The ML-estimated bandgap of Yb$_{0.03}$Y$_{0.97}$O$_{0.7}$H$_{1.6}$ (Fm-3m) equals 2.55 eV.